Moreover, EuH$_{12}$Cl$_3$Al$_6$ has an ML-estimated ΔH_f of -0.52 eV/atom.